CuSb3F9 (C2221) by ML-r2SCAN meta-GGA -> E_form -2.14 eV atom⁻¹
ZrRh2Si2 (I4/mmm) by ML-r2SCAN meta-GGA -> E_form -1.06 eV atom⁻¹